Machine-learning estimates, not calculations

a film of CdTe(110) [F-43m] on SnTe(110) [Fm-3m] was studied in estimated r2SCAN+rVV10, where its separation work equals 0.59 J m⁻².